Estimates, from a fitted model

compound | ML-estimated band gap energy [eV]
InGa6Te10 is 1.1
LiTa2Tl3S12 is 1.8
Sr3Si(SbSe4)2 is 1.4
GaCoAuBr5 is 2.9
NaSn2F7 is 4.6
Y0.8La1.2FeMnO6 is 1.3
BiAsTeO2 is 0.74
RbV2I3O13 is 2.3
CoHgGeSe4 is 1.3
AlSb0.4As0.6 is 1.7
CsYS2 is 3.9
NaCr0.03Ti1.97BiO6 is 3.2
Nd0.69La0.31SO is 2.4
BaBiTe2.8Se0.2 (P2_12_12_1, no. 19) is 0.34
K0.8Na3.2ZnW3O12 (P-1, no. 2) is 4.2
YAsS4 is 2.4
K2CuSe2O6 (R-3m, no. 166) is 2.7
BaLa0.2Sm1.8PtO5 (P4/mbm, no. 127) is 2.8
Cs2GaCu2Se4 is 1.9
AgSbP2Se6 is 1.7
Rb0.75K1.25Te is 2.6
Al1.94Sc0.06TeO6 is 4.9
MgInTeAs is 1.5
CsSb0.92As0.08 is 0.60